Surrogate-model predictions

Task: estimate the surrogate r2SCAN+rVV10 result for orthorhombic Ag3PS4(010)/cubic K2O(111).
Answer: work of separation per unit area 0.4 J/m²

Task: estimate the surrogate r2SCAN+rVV10 result for Fm-3m RbCl(100) on Fm-3m CdF2(111).
Answer: work of separation per unit area 0.3 J/m²

Task: estimate the surrogate r2SCAN+rVV10 result for tetragonal FePt(101)/trigonal Mg3Sb2(10-11) (remark: this method failed a lab check: work of separation).
Answer: work of separation per unit area 1.7 J/m²

Q: What does surrogate r2SCAN+rVV10 give for tetragonal NbP(001)/cubic Laves phase LuIr2(100)?
A: The work of separation per unit area is 4.3 J/m².

Task: estimate the surrogate r2SCAN+rVV10 result for Mn5Si3-type Ti5Si3(0001)/rhombohedral GeSb2Te4(0001) (remark: this method failed a lab check: work of separation).
Answer: work of separation per unit area 2.1 J/m²

Task: estimate the surrogate r2SCAN+rVV10 result for face-centered cubic Th(100)/orthorhombic AlGaN2(010) [wurtzite (10-10)] (remark: this method failed a lab check: work of separation).
Answer: work of separation per unit area 2.4 J/m²

Task: estimate the surrogate r2SCAN+rVV10 result for Pm-3n Mo3Ge(100) on Im-3m Na(110).
Answer: work of separation per unit area 1.5 J/m²

Q: What does surrogate r2SCAN+rVV10 give for D8m W5Si3(100)/face-centered cubic Th(100)?
A: The work of separation per unit area is 3 J/m².

Q: What does surrogate r2SCAN+rVV10 give for P21/c MoO2(100) on P4/mmm FePt(100)?
A: The work of separation per unit area is 2.3 J/m².

Task: estimate the surrogate r2SCAN+rVV10 result for hexagonal Zr3Al3C5(0001)/cubic AgBr(100) (remark: this method failed a lab check: work of separation).
Answer: work of separation per unit area 1.7 J/m²

Q: What does surrogate r2SCAN+rVV10 give for orthorhombic Cu2SnTe3(101)/body-centered cubic Ta(111)?
A: The work of separation per unit area is 3.3 J/m².

Task: estimate the surrogate r2SCAN+rVV10 result for CsCl-type TiTc(111)/palmierite-type Ba3P2O8(0001) (remark: this method failed a lab check: work of separation).
Answer: work of separation per unit area 0.9 J/m²

Q: What does surrogate r2SCAN+rVV10 give for triclinic Ca2V2O7(101)/rhombohedral AlF3(01-12)?
A: The work of separation per unit area is 0.9 J/m².

Q: What does surrogate r2SCAN+rVV10 give for Pm-3m ZrRu(110) on P6/mmm HfB2(10-11)?
A: The work of separation per unit area is 4.5 J/m².

Task: estimate the surrogate r2SCAN+rVV10 result for P42/mnm TiO2(100) on Fm-3m SrO(100).
Answer: work of separation per unit area 0.5 J/m²

Q: What does surrogate r2SCAN+rVV10 give for cubic MgAu(111)/Cu3Au-type VIr3(111)?
A: The work of separation per unit area is 2.9 J/m².

Task: estimate the surrogate r2SCAN+rVV10 result for Pnma HfSi(110) on Fm-3m Cu(111).
Answer: work of separation per unit area 2.8 J/m²

Task: estimate the surrogate r2SCAN+rVV10 result for monoclinic Ni3Sn4(20-1)/cubic NiAl(110).
Answer: work of separation per unit area 2.6 J/m²

Q: What does surrogate r2SCAN+rVV10 give for monoclinic Ga2O3(100)/orthorhombic Ba2In2O5(100)?
A: The work of separation per unit area is 1.3 J/m².

Q: What does surrogate r2SCAN+rVV10 give for t-HfO2(001)/rhombohedral ZnTiO3(0001)?
A: The work of separation per unit area is 0.9 J/m².

Q: What does surrogate r2SCAN+rVV10 give for tetragonal Pt2Si(101)/orthorhombic KO(111) (remark: this method failed a lab check: work of separation)?
A: The work of separation per unit area is 0.7 J/m².

Task: estimate the surrogate r2SCAN+rVV10 result for orthorhombic NiSi(001)/cubic YH2(111).
Answer: work of separation per unit area 2.3 J/m²

Q: What does surrogate r2SCAN+rVV10 give for orthorhombic NiGe(011)/wurtz-stannite AgCd2GaS4(110) (remark: this method failed a lab check: work of separation)?
A: The work of separation per unit area is 1 J/m².

Q: What does surrogate r2SCAN+rVV10 give for hexagonal Mg(10-11)/tetragonal CdSiAs2(101) (remark: this method failed a lab check: work of separation)?
A: The work of separation per unit area is 1 J/m².

Task: estimate the surrogate r2SCAN+rVV10 result for cubic ScS(100)/monoclinic BiS2(10-1) (remark: this method failed a lab check: work of separation).
Answer: work of separation per unit area 1 J/m²

Task: estimate the surrogate r2SCAN+rVV10 result for tetragonal WB(001)/cubic InAs(110) (remark: this method failed a lab check: work of separation).
Answer: work of separation per unit area 1.5 J/m²

Task: estimate the surrogate r2SCAN+rVV10 result for α-Ti3AlC2(0001)/hexagonal NbB2(10-11).
Answer: work of separation per unit area 4.4 J/m²

Task: estimate the surrogate r2SCAN+rVV10 result for tetragonal Zr3Si(100)/B2 NdCd(100).
Answer: work of separation per unit area 2.8 J/m²

Q: What does surrogate r2SCAN+rVV10 give for Pm-3m VIr3(100) on I41/a CaZnF4(001) (remark: this method failed a lab check: work of separation)?
A: The work of separation per unit area is 1.8 J/m².

Task: estimate the surrogate r2SCAN+rVV10 result for CsCl-type TiRe(110)/trigonal Ti3O(0001).
Answer: work of separation per unit area 5.1 J/m²

Task: estimate the surrogate r2SCAN+rVV10 result for orthorhombic Ru2Si(001)/body-centered cubic K(110).
Answer: work of separation per unit area 1.4 J/m²

Q: What does surrogate r2SCAN+rVV10 give for cubic Cu3Au(110)/ζ-Fe2N-type W2C(010)?
A: The work of separation per unit area is 3.6 J/m².